## InIrRuNb (F$\bar{4}$3m, no. 216)
ML-DFT (r2SCAN) results
light transmittance τ$_v$ of a 10 nm layer: 14.6 %

## Sc$_3$Au$_6$Sr$_2$ (R$\bar{3}$c, no. 167)
ML-DFT (r2SCAN) results
light transmittance τ$_v$ of a 10 nm layer: 36.5 %

## Cu$_{10}$Zn$_{24}$Ca$_3$Sr (P$\bar{3}$1m, no. 162)
ML-DFT (r2SCAN) results
light transmittance τ$_v$ of a 10 nm layer: 25.0 %

## LaPdPtIn (P-6m2)
ML-DFT (r2SCAN) results
light transmittance τ$_v$ of a 10 nm layer: 45.4 %

## InIrMg$_2$ (P6$_3$/mmc, no. 194)
ML-DFT (r2SCAN) results
light transmittance τ$_v$ of a 10 nm layer: 30.3 %

## Sn$_3$Pd$_4$MgSr$_2$ (P$\bar{4}$m2, no. 115)
ML-DFT (r2SCAN) results
light transmittance τ$_v$ of a 10 nm layer: 46.4 %

## ZnPtLa$_2$ (P$\bar{3}$m1, no. 164)
ML-DFT (r2SCAN) results
light transmittance τ$_v$ of a 10 nm layer: 39.2 %

## Pd$_3$RhPb$_4$ (Pmm2, no. 25)
ML-DFT (r2SCAN) results
light transmittance τ$_v$ of a 10 nm layer: 25.1 %